Q: What does ML-r2SCAN+U give for Bi₇Ca₈TlF₄₀ (space group P-1)?
A: The density is 5.69 g/cm³.

Q: What does ML-r2SCAN+U shifted to the HSE06 gap give for NiCuAgF₆ (space group P-31c)?
A: The onset of direct absorption at 1 per μm is 1.25 eV.

Q: What does ML-r2SCAN+rVV10 shifted to the HSE06 gap give for N₂₆H₄₂Si₂ (space group P-1)?
A: The refractive index at long wavelengths is 1.62.

Q: What does ML-r2SCAN give for Co₂HfGe₂ (space group I4/mmm)?
A: The lowest plasmon is 19.0 eV.

Q: What does ML-r2SCAN give for MgCu2-type Mo₂Hf?
A: The daylight through a 10 nm film is 10.4 %.

Q: What does ML-r2SCAN+rVV10 shifted to the HSE06 gap give for Rb3LaAs2Se8 (space group C2/c)?
A: The efficiency of an ideal solar cell 0.5 μm thick by direct absorption is 16.9 %.

Q: What does ML-r2SCAN give for NbCoPt2 (space group P4/mmm)?
A: The mean interband ε2 from 800 to 2500 nm is 40.4.

Q: What does ML-r2SCAN+U give for Pd3ZnV4O14 (space group P1)?
A: The magnon bandwidth is 22.9 meV.